Surrogate-model predictions for real and hypothetical materials (not simulated directly):

| Compound | Space group | System | Method | E_surf [J/m²] |
|---|---|---|---|---|
| Sr2Cu2Y | Cmc21 | (130) surface | ML-DFT (r2SCAN) | 0.60 |
| Ba2HfS4 | Cmmm, No. 65 | (201) face | ML-DFT (r2SCAN) | 0.36 |
| KCoMn2O6 | Cmcm, No. 63 | (130) face | ML-r²SCAN+U | 0.97 |
| Mn2GeSe4 | Pnma, No. 62 | (121) face | ML-DFT (r2SCAN) | 0.43 |
| Nb5K6 | Cmmm, No. 65 | (131) face | ML-DFT (r2SCAN) | 0.21 |
| Ba(SCN)Cl | P2_1/m, No. 11 | (12-1) face | ML-DFT (r2SCAN) | 0.24 |
| Lu2ScRh3Se6O3 | P-4, No. 81 | (100) face | ML-r²SCAN+rVV10 | 1.10 |
| AgAuAl3 | C2/m, No. 12 | (001) face | ML-DFT (r2SCAN) | 0.93 |